Surrogate-model predictions

estimated r²SCAN+rVV10 gives CuBS2(101)/MgWO4(110) a work of interfacial separation of 0.7 J/m2.